Surrogate-model predictions

According to ML-predicted r2SCAN+rVV10, Im-3 IrAs3(110) on R-3c NdAlO3(11-20) has an ideal work of separation of 1 J m⁻².
At the ML-predicted r2SCAN+rVV10 level, FeCo(110) covered by ZrTe3(10-1) shows an ideal work of separation of 2.1 J m⁻².
According to ML-predicted r2SCAN+rVV10, Fm-3m HgPo(100) on Pm-3m TmIn3(110) has an ideal work of separation of 1.6 J m⁻².
At the ML-predicted r2SCAN+rVV10 level, AlGaN2(100) [wurtzite (11-20)] covered by NaMgF3(101) shows an ideal work of separation of 2 J m⁻².
According to ML-predicted r2SCAN+rVV10, trigonal SiO2(10-10) covered by Pt3Si(110) (remark: this method failed a lab check: work of separation) has an ideal work of separation of 2.6 J m⁻².
According to ML-predicted r2SCAN+rVV10, P4mm PbTiO3(210) on P-4m2 AlInP2(100) [zincblende (110)] has an ideal work of separation of 1.1 J m⁻².
According to ML-predicted r2SCAN+rVV10, I-42d ZnSnP2(110) on P213 ZrOS(110) has an ideal work of separation of 1.3 J m⁻².
According to ML-predicted r2SCAN+rVV10, CaF2(111) covered by TaP(103) (remark: this method failed a lab check: work of separation) has an ideal work of separation of 0.6 J m⁻².
At the ML-predicted r2SCAN+rVV10 level, Si(110) covered by MoP(10-11) (remark: this method failed a lab check: work of separation) shows an ideal work of separation of 3 J m⁻².
At the ML-predicted r2SCAN+rVV10 level, hexagonal CdS(0001)A covered by Pd(110) (remark: this method failed a lab check: work of separation) shows an ideal work of separation of 2 J m⁻².
At the ML-predicted r2SCAN+rVV10 level, Ge(111) covered by NiB(010) (remark: this method failed a lab check: work of separation) shows an ideal work of separation of 2 J m⁻².
At the ML-predicted r2SCAN+rVV10 level, InNbO4(010) covered by Ir3Si(101) (remark: this method failed a lab check: work of separation) shows an ideal work of separation of 1.7 J m⁻².
At the ML-predicted r2SCAN+rVV10 level, GeS2(001) covered by ZrPtGe(001) (remark: this method failed a lab check: work of separation) shows an ideal work of separation of 1.1 J m⁻².
According to ML-predicted r2SCAN+rVV10, VRh3(110) covered by B13C2(01-12) has an ideal work of separation of 4.7 J m⁻².
According to ML-predicted r2SCAN+rVV10, RbAu(100) covered by TiGa3(112) (remark: this method failed a lab check: work of separation) has an ideal work of separation of 1.2 J m⁻².
At the ML-predicted r2SCAN+rVV10 level, CdTe(110) covered by Ti2AlC(0001) (remark: this method failed a lab check: work of separation) shows an ideal work of separation of 2.3 J m⁻².
At the ML-predicted r2SCAN+rVV10 level, Xe(110) covered by Sc2S3(001) shows an ideal work of separation of 0.2 J m⁻².
According to ML-predicted r2SCAN+rVV10, Fm-3m ThGe(100) on P63/mmc Ti3SiC2(10-12) has an ideal work of separation of 2.4 J m⁻².
At the ML-predicted r2SCAN+rVV10 level, Nb2AlC(0001) covered by Tm(0001) shows an ideal work of separation of 3.6 J m⁻².
According to ML-predicted r2SCAN+rVV10, cubic ZrO2(111) covered by MnIr(110) (remark: this method failed a lab check: work of separation) has an ideal work of separation of 1.5 J m⁻².
According to ML-predicted r2SCAN+rVV10, Fe2B(211) covered by In(001) has an ideal work of separation of 2.2 J m⁻².
According to ML-predicted r2SCAN+rVV10, P42/mnm MoO2(001) on P21/m NbSe3(001) has an ideal work of separation of 1.1 J m⁻².
According to ML-predicted r2SCAN+rVV10, MgB2(10-11) covered by Ag(111) has an ideal work of separation of 1.8 J m⁻².
According to ML-predicted r2SCAN+rVV10, MgF2(110) covered by Ba3P4(010) has an ideal work of separation of 0.6 J m⁻².